Estimated by a model fitted to DFT

crystal & space group & system & theory & result \\
\hline
diamond & - & nearest-neighbour configuration of a single Pd atom replacing C and an extra O atom between lattice sites & estimated HSE06 & binding energy of the neutral pair 2.52 eV \\
wurtzite AlN & - & 1NN complex of Si at a site normally held by N with an interstitial Cl atom & surrogate HSE06 & charge-neutral pair binding energy 2.71 eV \\
monoclinic HfO2 & - & nearest-neighbor pair of a hafnium vacancy and indium substituting for hafnium & estimated HSE06 & reaction energy gain for In_Hf(0) + v_Hf(+1) → In_Hf–v_Hf(+1) 0.71 eV \\
zinc-blende GaAs & F-43m & Se on As's site next to Sr on Ga's site & surrogate HSE06 & binding energy (positive if they attract) (Se_As(+1) + Sr_Ga(-1) → Se_As–Sr_Ga(0)) 0.69 eV \\
ZnTe & F-43m & C atom at an interstitial site beside Al in place of one Zn atom & ML-estimated HSE06 & fixed-charge binding energy for Al_Zn(+1) + C_i(-1) → Al_Zn–C_i(0) 0.78 eV \\
4H-SiC & - & Cd at a C site paired with substitutional N on the C sublattice & surrogate HSE06 & complex binding energy with E_F at mid-gap 0.98 eV \\
zinc-blende GaSb & F-43m & Ba_Ga-Re_Ga complex & surrogate HSE06 & binding energy associated with Ba_Ga(-1) + Re_Ga(0) → Ba_Ga–Re_Ga(-1) 0.15 eV \\
β-Ga2O3 & C2/m & In_Ga substitutional defect adjacent to Mo on the Ga sublattice & estimated HSE06 & charge-conserving binding energy for In_Ga(0) + Mo_Ga(+3) → In_Ga–Mo_Ga(+3) -0.08 eV \\
rock-salt MgO & - & In on the Mg site paired with a Zn atom occupying a Mg site & ML-estimated HSE06 & binding energy in the neutral charge state 0.24 eV \\
wurtzite ZnO & - & Ta on Zn's site next to interstitial K & ML-HSE06 & binding energy (positive if they attract) (Ta_Zn(+2) + K_i(+1) → Ta_Zn–K_i(+3)) -0.93 eV \\
Si2N2O & Cmc21 & Ca in place of one Si atom next to O on the N site & ML-HSE06 & neutral-state association energy 5.59 eV \\
bulk hexagonal BN & - & Ca substituting for B immediately neighbouring one B atom in place of a host N atom & ML-HSE06 & fixed-charge binding energy (q = +3) 4.32 eV \\
wurtzite GaN & - & barium at a gallium site next to cadmium in place of one gallium atom & ML-estimated HSE06 & neutral-state association energy 0.81 eV \\
low quartz (SiO2) & - & C occupying one Si site adjacent to the Sc_Si substitutional defect & estimated HSE06 & reaction energy gain for C_Si(+1) + Sc_Si(0) → C_Si–Sc_Si(+1) 1.35 eV \\
silicon & - & nearest-neighbour pair of Mn at an interstitial site and an extra Li atom between lattice sites & surrogate HSE06 & binding energy (Fermi level at the valence band's top) -0.45 eV \\
hafnon (HfSiO4) & - & interstitial F next to interstitial N & estimated HSE06 & binding energy (positive if they attract) (F_i(-1) + N_i(+1) → F_i–N_i(0)) 1.52 eV \\
Hf0.5Zr0.5O2 in hafnia's polar orthorhombic form, with Hf and Zr in alternate (001) planes & - & nearest-neighbor pair of a Cu_i interstitial and a Ti_Zr substitution & ML-predicted HSE06 & complex binding energy with E_F at the host's own trapped hole's level 0.27 eV \\
beta-Si3N4 & - & As replacing a N atom next to Sn in place of one Si atom & ML-HSE06 & binding energy for As_N(+1) + Sn_Si(0) → As_N–Sn_Si(+1) 0.27 eV \\
rutile TiO2 & - & single Lu atom replacing Ti adjacent to S at a site normally held by O & ML-predicted HSE06 & energy released by the reaction Lu_Ti(-1) + S_O(+4) → Lu_Ti–S_O(+3) 0.34 eV \\
monoclinic ZrO2 & - & complex of boron on the zirconium site and a Nb_Zr substitution & surrogate HSE06 & binding energy evaluated at the conduction band's bottom -0.05 eV \\
rutile SnO2 & - & substitutional nitrogen on the oxygen sublattice paired with nitrogen replacing an oxygen atom & ML-estimated HSE06 & association energy for N_O(0) + N_O(0) → N_O–N_O(0) 0.32 eV \\
InGaZnO4 & P2/m & Sn_Ga-Ta_Zn complex, an ordered alloy & ML-HSE06 & binding energy associated with Sn_Ga(+1) + Ta_Zn(+2) → Sn_Ga–Ta_Zn(+3) -0.58 eV \\
bulk 2H-WSe2 & - & single Cr interstitial with a single W vacancy as its nearest neighbour & ML-estimated HSE06 & complex binding energy with E_F at the conduction band's bottom 2.87 eV \\
rutile GeO2 & P42/mnm & Li atom at an interstitial site beside a Ge vacancy & ML-predicted HSE06 & defect-pair binding energy for v_Ge(0) + Li_i(+1) → v_Ge–Li_i(+1) 1.51 eV \\
θ-Al2O3 & - & nearest-neighbor pair of a P_O substitution and In substituting for Al & ML-estimated HSE06 & binding energy evaluated at mid-gap 0.35 eV \\
zinc-blende GaP & - & complex of Sn on the Ga site and a vacant Ga site & ML-HSE06 & binding energy (positive if they attract) (Sn_Ga(+1) + v_Ga(-2) → Sn_Ga–v_Ga(-1)) 0.85 eV \\
α-Ge & - & H interstitial beside Te at a Ge site & surrogate HSE06 & complex binding energy for total charge +1 1.3 eV \\
bixbyite Y2O3 & - & complex of a single C interstitial and the Al_Y substitutional defect at nearest-neighbour separation & ML-estimated HSE06 & binding energy (attraction positive) for Al_Y(0) + C_i(+2) → Al_Y–C_i(+2) 1.83 eV \\
zinc-blende InP & - & B_In-Se_P complex & surrogate HSE06 & charge-neutral pair binding energy 0 eV \\
hexagonal La2O3 & P-3m1 & interstitial Cl beside a Cl atom occupying an O site & ML-estimated HSE06 & binding energy, neutral complex from neutral partners 2.87 eV \\
cubic Sc2O3 & Ia-3 & nearest-neighbour pair of the F_O substitutional defect and In on the Sc sublattice & ML-HSE06 & binding energy for F_O(-1) + In_Sc(0) → F_O–In_Sc(-1) 1.13 eV \\
bixbyite In2O3 & - & Zn on In's site next to interstitial Mn & ML-estimated HSE06 & binding energy (positive if they attract) (Fermi level at the conduction band's bottom) 0.97 eV \\